Machine-learning estimates, not calculations

Q: What does estimated HSE06 give for In at a site normally held by Hf adjacent to the Sr_Hf substitutional defect in HfO2 (Pca21)?
A: The binding energy (positive if they attract) (In_Hf(-1) + Sr_Hf(-2) → In_Hf–Sr_Hf(-3)) is -0.25 eV.

Task: estimate the ML-predicted HSE06 result for an interstitial N atom paired with one Sn atom in place of a host C atom at nearest-neighbour distance in diamond.
Answer: binding energy (positive if they attract) (between neutral defects) 0.49 eV

Task: estimate the ML-estimated HSE06 result for a nearest-neighbor pair of interstitial manganese and a potassium interstitial in monoclinic ZrO2.
Answer: energy lowering upon pairing, K_i(+1) + Mn_i(0) → K_i–Mn_i(+1) 0.15 eV

Task: estimate the ML-predicted HSE06 result for substitutional Ta on the Al site in the first coordination shell of Li occupying one Al site in α-Al2O3 (R-3c).
Answer: binding energy of the pair in charge state +1 1.42 eV

Task: estimate the estimated HSE06 result for a nearest-neighbor pair of an extra, interstitial nitrogen atom and a Li_i interstitial in α-quartz SiO2.
Answer: binding energy at E_F = mid-gap 1.89 eV

Task: estimate the surrogate HSE06 result for the 1NN complex of a single Be atom replacing In with interstitial Cu in cubic In2O3.
Answer: reaction energy gain for Be_In(-1) + Cu_i(+2) → Be_In–Cu_i(+1) 1.92 eV

Q: What does ML-estimated HSE06 give for one B atom in place of a host In atom next to the Na interstitial in zinc-blende InP (F-43m)?
A: The binding energy (positive if they attract) (between neutral defects) is 0.01 eV.